Wherever a method is named below, the value is a machine-learned estimate of what it would give, not a calculation or measurement. Some random noise has been added.

The neutral complex binding energy obtained with ML-estimated HSE06 for substitutional F on the O site immediately neighbouring a single vanadium atom replacing Sn in SnO is about 0.0 eV.
ML-estimated r2SCAN puts the segregation energy for an interstitial Ni atom at the interface of amorphous Sc0.9Al0.1O1.5 on Si(001) (remark: an idealized interface; a learned potential made the glass) at about -0.30 eV.
Question: For a single In vacancy directly beside the S_O substitutional defect in crystalline InGaZnO4, with Ga and Zn ordered in rows, what is the neutral binding energy (referenced to the two isolated neutral defects, positive if pairing is favoured) in ML-estimated HSE06? Answer: about 2.91 eV.
ML-estimated r2SCAN predicts the interfacial dopant segregation energy for the YRh/Si(001) interface with S substituting for Si (remark: an idealized interface) to be -2.4 eV.
When B at a site normally held by Si at the buried interface of Au-covered Si(001) (remark: an idealized interface) is treated with ML-estimated r2SCAN, the segregation energy per dopant atom is -0.4 eV.
According to ML-estimated HSE06, the pair binding energy (neutral charge states, negative if unbound) for the 1NN complex of the Cl_i defect with a single O atom replacing N in bulk hexagonal BN equals 4.24 eV.
We consider one Cr atom in an interstitial position adjacent to a single Bi atom replacing N in bulk hexagonal BN, for which the ML-estimated HSE06 pair dissociation energy (energy needed to split the neutral pair into isolated neutral defects) is -0.1 eV.
In this work, the neutral-pair binding energy for SiGe, ordered as zinc blende (the real alloy is random) containing an interstitial N atom and the Ru interstitial as nearest neighbours at the ML-estimated HSE06 level is 1.7 eV.
According to ML-estimated r2SCAN, the relaxed separation work for Cr(110) on fluorite-type SrF2(111) with B at 13.9 atoms per nm² where the two meet (remark: not checked against measurements) equals about 0.4 J/m².
If you need the interfacial segregation energy for YC2 on Si(110) with a single N interstitial at the interface (remark: an idealized interface), ML-estimated r2SCAN gives -2.06 eV.
Applied to interstitial Na at the buried interface of Re (hcp)-covered Si(001) (remark: an idealized interface), ML-estimated r2SCAN gives the interface segregation energy as about -1.8 eV.
When the complex formed when a single Ta interstitial joins the N2V cluster in Ge (Fd-3m) is treated with ML-estimated HSE06, the interstitial trapping energy (energy before capture minus energy after, neutral charge states throughout) is 5.6 eV.
Going by ML-estimated r2SCAN, the energy of segregation (dopant at the optimal interface site minus dopant in the semiconductor) for an extra Hf atom between lattice sites at the buried interface of Nb5Si3 (relaxed from COD 1528784)-covered Ge(111) (remark: an idealized interface) should be -2.7 eV.
Note on a pair of adjacent defects in Al2O3 (C2/m) comprising substitutional Br on the O site and the W interstitial: neutral binding energy (referenced to the two isolated neutral defects, positive if pairing is favoured) with ML-estimated HSE06 is -1.4 eV.
Modelling the Ba(110)/CuAl2-type Ta2Si(112) boundary decorated with Ti at a coverage of 0.81 ML (remark: not checked against measurements) with ML-estimated r2SCAN, one finds that the separation energy per unit area (after relaxation, impurity kept on the side that minimizes the energy) is 1.3 J/m².
ML-estimated r2SCAN+rVV10 work of separation after relaxation for Ag(001) on HfC(001) (rock salt structure) with an amount of B equivalent to 1/4 ML where the two meet (remark: this method has passed no lab check, and failed one on pairs that react): 2.05 J/m2.
The ML-estimated HSE06 neutral complex binding energy for the Sc interstitial with substitutional Ba on the Zr site as its nearest neighbour in ZrSiO4 (I41/amd) is 7.6 eV.
